Approximate values from a learned model for known or invented materials (not first-principles results).

HgxZn1−xSe (x = 0.3125)/AlAs1−xSbx (x = 0.6875) heterojunction, pseudomorphic on In0.125Ga0.875As(110) by ML-HSE06+SOC (remark: this method failed a lab check) → electron barrier from the first layer into the second 0.5 eV
GaAs/In0.5Al0.5As0.625Sb0.375 heterojunction, pseudomorphic on InAs0.5P0.5(001) by ML-HSE06+SOC (remark: this method failed a lab check) → electron barrier from the first layer into the second 0.5 eV
InxGa1−xAs (x = 0.9375)/In0.4375Al0.1875Ga0.375As heterojunction, pseudomorphic on InP(001) by ML-HSE06+SOC (remark: this method failed a lab check) → electron barrier from the first layer into the second 0.4 eV
InAs0.9375Sb0.0625/In0.5Al0.5As0.625Sb0.375 on InP(001) by ML-HSE06+SOC (remark: this method failed a lab check) → electron barrier from the first layer into the second 0.9 eV
AlxGa1−xSb (x = 0.4375)/InxAl1−xP (x = 0.75) heterojunction, pseudomorphic on InAs(110) by ML-HSE06+SOC (remark: this method failed a lab check) → electron barrier from the first layer into the second -0.7 eV
Hg0.25Mg0.75Se0.75Te0.25/AlxGa1−xSb (x = 0.3125) heterojunction, pseudomorphic on In0.5625Al0.4375As0.3125Sb0.6875(001) by ML-HSE06+SOC (remark: this method failed a lab check) → electron barrier from the first layer into the second 0.4 eV
Hg0.375Zn0.625S0.9375Se0.0625/In0.25Al0.5625Ga0.1875As on GaAs(001) by ML-HSE06+SOC (remark: this method failed a lab check) → electron barrier from the first layer into the second 0.9 eV
GaAs0.6875Sb0.3125/AlAs0.5625P0.4375 on GaAs(001) by ML-HSE06+SOC (remark: this method failed a lab check) → electron barrier from the first layer into the second -0.2 eV
InxGa1−xAs (x = 0.8125)/MgS1−xTex (x = 0.625) heterojunction, pseudomorphic on GaSb(001) by ML-HSE06+SOC (remark: this method failed a lab check) → electron barrier from the first layer into the second 1.6 eV
InxGa1−xP (x = 0.875)/InAs1−xSbx (x = 0.25) heterojunction, pseudomorphic on InP(001) by ML-HSE06+SOC (remark: this method failed a lab check) → electron barrier from the first layer into the second -0.4 eV
GaAs0.1875Sb0.8125/In0.0625Ga0.9375As on Si(001) by ML-HSE06+SOC (remark: this method failed a lab check) → electron barrier from the first layer into the second -0.1 eV
CdSe1−xTex (x = 0.625)/Hg0.25Cd0.75S0.0625Te0.9375 heterojunction, pseudomorphic on CdTe(110) by ML-HSE06+SOC (remark: this method failed a lab check) → electron barrier from the first layer into the second 0.0 eV
In0.0625Ga0.9375As/In0.0625Al0.9375As on GaAs(001) by ML-HSE06+SOC (remark: this method failed a lab check) → electron barrier from the first layer into the second 0.2 eV
AlSb/In0.1875Al0.125Ga0.6875Sb on In0.25Ga0.75As(001) by ML-HSE06+SOC (remark: this method failed a lab check) → electron barrier from the first layer into the second 0.1 eV
InxAl1−xAs (x = 0.25)/In0.625Al0.375As0.375P0.625 heterojunction, pseudomorphic on GaAs(001) by ML-HSE06+SOC (remark: this method failed a lab check) → electron barrier from the first layer into the second 0.0 eV
AlAs0.8125P0.1875/AlAs0.3125P0.6875 on GaP(001) by ML-HSE06+SOC (remark: this method failed a lab check) → electron barrier from the first layer into the second -0.1 eV
Al0.375Ga0.625Sb/MgSe0.375Te0.625 on GaSb(001) by ML-HSE06+SOC (remark: this method failed a lab check) → electron barrier from the first layer into the second 0.2 eV
In0.3125Ga0.6875P0.5625Sb0.4375/AlAs0.75Sb0.25 on GaAs(001) by ML-HSE06+SOC (remark: this method failed a lab check) → electron barrier from the first layer into the second -0.2 eV
InxGa1−xAs (x = 0.6875)/CdS1−xTex (x = 0.25) heterojunction, pseudomorphic on Hg0.1875Cd0.8125S(110) by ML-HSE06+SOC (remark: this method failed a lab check) → electron barrier from the first layer into the second 0.2 eV
Si0.46875Ge0.5Sn0.03125/Si on Si0.25Ge0.75(001) by ML-HSE06+SOC (remark: this method failed a lab check) → electron barrier from the first layer into the second -0.5 eV
GaAs1−xSbx (x = 0.5)/Ge1−xSnx (x = 0.125) heterojunction, pseudomorphic on GaAs(001) by ML-HSE06+SOC (remark: this method failed a lab check) → electron barrier from the first layer into the second -0.3 eV
In0.875Al0.125As0.3125P0.6875/Al0.5Ga0.5As0.25Sb0.75 heterojunction, pseudomorphic on InP(001) by ML-HSE06+SOC (remark: this method failed a lab check) → electron barrier from the first layer into the second 0.7 eV
Si/In0.3125Al0.6875As0.8125P0.1875 heterojunction, pseudomorphic on Si0.75Ge0.25(001) by ML-HSE06+SOC (remark: this method failed a lab check) → electron barrier from the first layer into the second 0.4 eV
In0.1875Al0.1875Ga0.625As0.3125Sb0.6875/AlSb heterojunction, pseudomorphic on GaSb(001) by ML-HSE06+SOC (remark: this method failed a lab check) → electron barrier from the first layer into the second 0.6 eV
In0.125Al0.0625Ga0.8125Sb/In0.125Al0.5625Ga0.3125As0.5Sb0.5 heterojunction, pseudomorphic on InP(001) by ML-HSE06+SOC (remark: this method failed a lab check) → electron barrier from the first layer into the second 0.1 eV
AlAs1−xSbx (x = 0.6875)/CdxMg1−xSe (x = 0.375) heterojunction, pseudomorphic on GaSb(001) by ML-HSE06+SOC (remark: this method failed a lab check) → electron barrier from the first layer into the second -0.5 eV
InxAl1−xAs (x = 0.4375)/Zn0.0625Mg0.9375S0.6875Te0.3125 heterojunction, pseudomorphic on GaAs(001) by ML-HSE06+SOC (remark: this method failed a lab check) → electron barrier from the first layer into the second 0.2 eV
Hg0.625Zn0.375S0.8125Te0.1875/Zn0.0625Cd0.625Mg0.3125S heterojunction, pseudomorphic on Ge0.96875Sn0.03125(110) by ML-HSE06+SOC (remark: this method failed a lab check) → electron barrier from the first layer into the second 0.8 eV
AlP0.375Sb0.625/InAs on InP(001) by ML-HSE06+SOC (remark: this method failed a lab check) → electron barrier from the first layer into the second -0.9 eV
Al0.875Ga0.125As0.3125P0.6875/GaP on GaP(110) by ML-HSE06+SOC (remark: this method failed a lab check) → electron barrier from the first layer into the second 0.6 eV
InxGa1−xAs (x = 0.5625)/InxAl1−xAs (x = 0.25) heterojunction, pseudomorphic on Si0.03Ge0.97(001) by ML-HSE06+SOC (remark: this method failed a lab check) → electron barrier from the first layer into the second 0.6 eV
In0.3125Al0.625Ga0.0625P/GaAs1−xPx (x = 0.1875) heterojunction, pseudomorphic on GaAs(001) by ML-HSE06+SOC (remark: this method failed a lab check) → electron barrier from the first layer into the second 0.1 eV